## Al0.9375Ga0.0625As/ZnSe0.5Te0.5 on Zn0.625Cd0.375Se(001)
ML-HSE06 + spin-orbit coupling results
remark: this method failed a lab check
valence-band offset (Al$_{0.9375}$Ga$_{0.0625}$As minus ZnSe$_{0.5}$Te$_{0.5}$): -0.06 eV

## junction between In$_{0.25}$Ga$_{0.75}$As$_{0.8125}$P$_{0.1875}$ and Cd$_{0.0625}$Mg$_{0.9375}$S$_{0.75}$Se$_{0.25}$, (110) orientation, at the in-plane lattice constant of GaAs
ML-HSE06 + spin-orbit coupling results
remark: this method failed a lab check
valence-band offset (In$_{0.25}$Ga$_{0.75}$As$_{0.8125}$P$_{0.1875}$ minus Cd$_{0.0625}$Mg$_{0.9375}$S$_{0.75}$Se$_{0.25}$): 2.19 eV

## GaSb/GaAs on In0.375Al0.625As(001)
ML-HSE06 + spin-orbit coupling results
remark: this method failed a lab check
valence-band offset (GaSb minus GaAs): 0.80 eV

## junction between In$_{0.5}$Ga$_{0.5}$As$_{0.4375}$P$_{0.5625}$ and AlP, (001) orientation, at the in-plane lattice constant of In$_{0.25}$Al$_{0.75}$As
ML-HSE06 + spin-orbit coupling results
remark: this method failed a lab check
valence-band offset (In$_{0.5}$Ga$_{0.5}$As$_{0.4375}$P$_{0.5625}$ minus AlP): 0.52 eV

## junction between GaAs$_{0.75}$P$_{0.25}$ and Ge, (001) orientation, at the in-plane lattice constant of Al$_{0.0625}$Ga$_{0.9375}$As
ML-HSE06 + spin-orbit coupling results
remark: this method failed a lab check
valence-band offset (GaAs$_{0.75}$P$_{0.25}$ minus Ge): -0.64 eV

## junction between In$_{0.4375}$Al$_{0.5625}$As and AlAs, (001) orientation, at the in-plane lattice constant of Al$_{0.5625}$Ga$_{0.4375}$P
ML-HSE06 + spin-orbit coupling results
remark: this method failed a lab check
valence-band offset (In$_{0.4375}$Al$_{0.5625}$As minus AlAs): 0.44 eV

## GaAs/In0.5Al0.5As0.75Sb0.25 on AlP(001)
ML-HSE06 + spin-orbit coupling results
remark: this method failed a lab check
valence-band offset (GaAs minus In$_{0.5}$Al$_{0.5}$As$_{0.75}$Sb$_{0.25}$): -0.34 eV

## junction between AlAs$_{0.625}$P$_{0.375}$ and ZnSe, (001) orientation, at the in-plane lattice constant of GaAs
ML-HSE06 + spin-orbit coupling results
remark: this method failed a lab check
valence-band offset (AlAs$_{0.625}$P$_{0.375}$ minus ZnSe): 0.33 eV

## junction between In$_{0.1875}$Al$_{0.6875}$Ga$_{0.125}$N and Mg$_{0.375}$Zn$_{0.625}$O, (10−10) orientation, at the in-plane lattice constant of AlN
ML-HSE06 + spin-orbit coupling results
remark: this method failed a lab check
valence-band offset (In$_{0.1875}$Al$_{0.6875}$Ga$_{0.125}$N minus Mg$_{0.375}$Zn$_{0.625}$O): -0.01 eV

## In0.8125Al0.1875As0.625P0.375/In0.25Al0.625Ga0.125As0.3125Sb0.6875 on InAs(110)
ML-HSE06 + spin-orbit coupling results
remark: this method failed a lab check
valence-band offset (In$_{0.8125}$Al$_{0.1875}$As$_{0.625}$P$_{0.375}$ minus In$_{0.25}$Al$_{0.625}$Ga$_{0.125}$As$_{0.3125}$Sb$_{0.6875}$): -0.39 eV

## junction between Cd$_{0.875}$Mg$_{0.125}$S$_{0.75}$Te$_{0.25}$ and In$_{0.0625}$Al$_{0.25}$Ga$_{0.6875}$As$_{0.4375}$Sb$_{0.5625}$, (001) orientation, at the in-plane lattice constant of In$_{0.1875}$Ga$_{0.8125}$Sb
ML-HSE06 + spin-orbit coupling results
remark: this method failed a lab check
valence-band offset (Cd$_{0.875}$Mg$_{0.125}$S$_{0.75}$Te$_{0.25}$ minus In$_{0.0625}$Al$_{0.25}$Ga$_{0.6875}$As$_{0.4375}$Sb$_{0.5625}$): -1.12 eV

## junction between GaP and GaAs$_{0.25}$P$_{0.75}$, (001) orientation, at the in-plane lattice constant of GaAs
ML-HSE06 + spin-orbit coupling results
remark: this method failed a lab check
valence-band offset (GaP minus GaAs$_{0.25}$P$_{0.75}$): -0.08 eV

## AlP/Al0.375Ga0.625As0.1875Sb0.8125 on GaSb(001)
ML-HSE06 + spin-orbit coupling results
remark: this method failed a lab check
valence-band offset (AlP minus Al$_{0.375}$Ga$_{0.625}$As$_{0.1875}$Sb$_{0.8125}$): -0.78 eV

## junction between Al$_{0.375}$Ga$_{0.625}$As and In$_{0.25}$Ga$_{0.75}$P, (001) orientation, at the in-plane lattice constant of GaAs$_{0.9375}$Sb$_{0.0625}$
ML-HSE06 + spin-orbit coupling results
remark: this method failed a lab check
valence-band offset (Al$_{0.375}$Ga$_{0.625}$As minus In$_{0.25}$Ga$_{0.75}$P): 0.15 eV

## junction between In$_{0.5}$Ga$_{0.5}$As$_{0.25}$P$_{0.75}$ and Al$_{0.1875}$Ga$_{0.8125}$P$_{0.5625}$Sb$_{0.4375}$, (001) orientation, at the in-plane lattice constant of GaAs
ML-HSE06 + spin-orbit coupling results
remark: this method failed a lab check
valence-band offset (In$_{0.5}$Ga$_{0.5}$As$_{0.25}$P$_{0.75}$ minus Al$_{0.1875}$Ga$_{0.8125}$P$_{0.5625}$Sb$_{0.4375}$): -0.54 eV

## junction between InAs$_{0.8125}$Sb$_{0.1875}$ and In$_{0.4375}$Al$_{0.5625}$As$_{0.875}$P$_{0.125}$, (110) orientation, at the in-plane lattice constant of In$_{0.75}$Al$_{0.25}$As
ML-HSE06 + spin-orbit coupling results
remark: this method failed a lab check
valence-band offset (InAs$_{0.8125}$Sb$_{0.1875}$ minus In$_{0.4375}$Al$_{0.5625}$As$_{0.875}$P$_{0.125}$): 0.61 eV